At the ML-r²SCAN+rVV10 level, tetragonal GdScAs (P4/nmm, #129) shows a rms Fermi velocity of 3.48 ×10⁵ m/s. At the ML-r2SCAN level, Ba3NiGe4 (Pmmn) shows a bulk over shear modulus of 1.95. At the ML-HSE06 level, monoclinic Na2Al3AgF12 (P21/m, #11) shows a predicted band gap with spin-orbit coupling of 5.36 eV. According to ML-r2SCAN, orthorhombic LaMnPd4 (Pmn21, #31) has a lead of parallel spins over the best other order of -24 meV per magnetic atom. According to ML-r2SCAN, monoclinic LuPuO4 (C2/c, #15) has an elastic constant (C33) of 288 GPa. At the ML-r2SCAN level, SrNi2Au2 (C2/m) shows an elastic constant (C13) of 66 GPa. At the ML-r²SCAN+U+rVV10 shifted to the HSE06 gap level, Li4HfMn11F30 (Cmc21) shows a Abbe number of 70. According to ML-r2SCAN, Sc2Nb5Al5 (Pmmm) has a Young's modulus of 183 GPa.